Values estimated by a neural network for possibly hypothetical materials (not first-principles results):

| formula | space group | system | theory | remark | result |
|---|---|---|---|---|---|
| K2O(111) [Fm-3m] grown on InN(10-10) [P6_3mc] | - | - | ML-r2SCAN+rVV10 with HSE06 band edges | - | valence band offset (K2O relative to InN) 0.15 eV |
| CuNi12O24Zn11 | #12 | - | ML-r2SCAN+U | - | shear modulus G 88 GPa |
| melt-quenched amorphous Ge–Si–As–Te (22 at.% Ge, 28 at.% Si, 6 at.% As and 44 at.% Te) | - | - | ML-hybrid DFT (HSE06) | a learned potential made the glass | estimated energy gap excluding band tails 1.51 eV |
| RhSi4Tm | #55 | (211) slab | ML-DFT (r2SCAN) | - | E_vac − EF 4.31 eV |
| melt-quenched amorphous Si-Ba-Zr-O-N (cation ratio Si:Ba:Zr = 66:27:7, N/(N+O) = 0.14) | - | - | ML-DFT (r2SCAN) | a learned potential made the glass | static k value 9.1 |
| amorphous Si68B18Al14 oxide | - | - | ML-r2SCAN+rVV10 | a learned potential made the glass | Young's modulus E 61 GPa |
| GaN with an a-Al0.7Pb0.3O1.65 overlayer | - | - | ML-r2SCAN with hybrid band edges | a learned potential made the glass; this method failed a lab check | conduction band offset (Al0.7Pb0.3O1.65 relative to GaN) 1.27 eV |
| AsGaO4 | #152 | Er dopant on a Ga site | ML-r2SCAN with HSE06 band edges | further charges may be stable; 4f levels left out | trap level Et − Ev (+1/0) 1.22 eV |